{"formula": "PbZr0.25Ge0.75O3/Ba0.5Ca0.5ZrO3 on LaAl0.75Sc0.25O3(001)", "xc": "an ML model of a dielectric-dependent hybrid + SOC", "remark": "this method failed a lab check", "hole barrier from the first layer into the second [eV]": 1.1}
{"formula": "interface of β-Ga2O3 with β-Al1.5Ga0.5O3 (substrate: β-Ga2O3(−201))", "xc": "an ML model of a dielectric-dependent hybrid + SOC", "remark": "this method failed a lab check", "hole barrier from the first layer into the second [eV]": 0.4}
{"formula": "interface of LaAl0.5Y0.5O3 with Ba0.5Ca0.5ZrO3 (substrate: K0.5Ag0.5NbO3(001))", "xc": "an ML model of a dielectric-dependent hybrid + SOC", "remark": "this method failed a lab check", "hole barrier from the first layer into the second [eV]": 0.4}
{"formula": "LaInO3/AgNbO3 on SrTiO3(001)", "xc": "an ML model of a dielectric-dependent hybrid + SOC", "remark": "this method failed a lab check", "hole barrier from the first layer into the second [eV]": -0.6}
{"formula": "interface of β-AlIn0.5Ga0.5O3 with β-Al0.5Ga1.5O3 (substrate: β-Al1.5In0.5O3(010))", "xc": "an ML model of a dielectric-dependent hybrid + SOC", "remark": "this method failed a lab check", "hole barrier from the first layer into the second [eV]": -0.1}
{"formula": "interface of Sr0.5Pb0.5HfO3 with Ba0.5Pb0.5SnO3 (substrate: Ba0.5Pb0.5TiO3(001))", "xc": "an ML model of a dielectric-dependent hybrid + SOC", "remark": "this method failed a lab check", "hole barrier from the first layer into the second [eV]": 0.8}
{"formula": "interface of β-Ga2O3 with β-AlIn0.25Ga0.75O3 (substrate: β-In0.25Ga1.75O3(010))", "xc": "an ML model of a dielectric-dependent hybrid + SOC", "remark": "this method failed a lab check", "hole barrier from the first layer into the second [eV]": 0.1}
{"formula": "interface of lead zirconate with lanthanum indate (substrate: Sr0.5Pb0.5SnO3(001))", "xc": "an ML model of a dielectric-dependent hybrid + SOC", "remark": "this method failed a lab check", "hole barrier from the first layer into the second [eV]": 0.7}
{"formula": "interface of BaHf0.5Sn0.5O3 with Ca0.5Pb0.5HfO3 (substrate: CaZr0.5Ge0.5O3(001))", "xc": "an ML model of a dielectric-dependent hybrid + SOC", "remark": "this method failed a lab check", "hole barrier from the first layer into the second [eV]": -1.6}
{"formula": "interface of Y0.5Bi0.5Sc0.5In0.5O3 with silver tantalate (substrate: K0.5Ag0.5NbO3(001))", "xc": "an ML model of a dielectric-dependent hybrid + SOC", "remark": "this method failed a lab check", "hole barrier from the first layer into the second [eV]": 0.3}
{"formula": "interface of β-Ga2O3 with β-AlIn0.25Ga0.75O3 (substrate: β-Al0.25Ga1.75O3(−201))", "xc": "an ML model of a dielectric-dependent hybrid + SOC", "remark": "this method failed a lab check", "hole barrier from the first layer into the second [eV]": 0.0}
{"formula": "interface of lead hafnate with SrHf0.25Ge0.75O3 (substrate: SrTiO3(001))", "xc": "an ML model of a dielectric-dependent hybrid + SOC", "remark": "this method failed a lab check", "hole barrier from the first layer into the second [eV]": 1.0}
{"formula": "Sr0.5Ca0.5TiO3/Ba0.5Pb0.5TiO3 on PrScO3(001)", "xc": "an ML model of a dielectric-dependent hybrid + SOC", "remark": "this method failed a lab check", "hole barrier from the first layer into the second [eV]": -0.6}
{"formula": "interface of LaAl0.25Sc0.75O3 with strontium zirconate (substrate: Y0.5Bi0.5ScO3(001))", "xc": "an ML model of a dielectric-dependent hybrid + SOC", "remark": "this method failed a lab check", "hole barrier from the first layer into the second [eV]": 0.6}
{"formula": "interface of PbHf0.75Ti0.25O3 with Sr0.5Pb0.5ZrO3 (substrate: NdScO3(001))", "xc": "an ML model of a dielectric-dependent hybrid + SOC", "remark": "this method failed a lab check", "hole barrier from the first layer into the second [eV]": -0.1}
{"formula": "β-Al1.5In0.5O3/β-ScLa0.25Ga0.75O3 on β-Al0.25Ga1.75O3(010)", "xc": "an ML model of a dielectric-dependent hybrid + SOC", "remark": "this method failed a lab check", "hole barrier from the first layer into the second [eV]": -0.3}
{"formula": "PbZr0.25Sn0.75O3/LaYO3 on CaZr0.75Ti0.25O3(001)", "xc": "an ML model of a dielectric-dependent hybrid + SOC", "remark": "this method failed a lab check", "hole barrier from the first layer into the second [eV]": 0.5}
{"formula": "interface of calcium zirconate with strontium stannate (substrate: NdGaO3(001))", "xc": "an ML model of a dielectric-dependent hybrid + SOC", "remark": "this method failed a lab check", "hole barrier from the first layer into the second [eV]": 0.4}
{"formula": "Y0.5Bi0.5ScO3/AgSbO3 on KTa0.5Nb0.5O3(001)", "xc": "an ML model of a dielectric-dependent hybrid + SOC", "remark": "this method failed a lab check", "hole barrier from the first layer into the second [eV]": 0.3}
{"formula": "interface of lead metastannate with sodium antimonate (substrate: NdScO3(001))", "xc": "an ML model of a dielectric-dependent hybrid + SOC", "remark": "this method failed a lab check", "hole barrier from the first layer into the second [eV]": 1.1}
{"formula": "β-Al0.75Ga1.25O3/β-Al0.75In0.25GaO3 on β-Ga2O3(010)", "xc": "an ML model of a dielectric-dependent hybrid + SOC", "remark": "this method failed a lab check", "hole barrier from the first layer into the second [eV]": 0.0}
{"formula": "Ca0.5Sr0.5HfO3/Sr0.5Ca0.5HfO3 on SrSnO3(001)", "xc": "an ML model of a dielectric-dependent hybrid + SOC", "remark": "this method failed a lab check", "hole barrier from the first layer into the second [eV]": 0.0}
{"formula": "β-Al0.5In0.25Ga1.25O3/β-AlIn0.25Ga0.75O3 on β-Al0.75In0.25GaO3(010)", "xc": "an ML model of a dielectric-dependent hybrid + SOC", "remark": "this method failed a lab check", "hole barrier from the first layer into the second [eV]": 0.2}
{"formula": "interface of PbHf0.75Sn0.25O3 with lanthanum scandate (substrate: PbHf0.25Ti0.75O3(001))", "xc": "an ML model of a dielectric-dependent hybrid + SOC", "remark": "this method failed a lab check", "hole barrier from the first layer into the second [eV]": 0.7}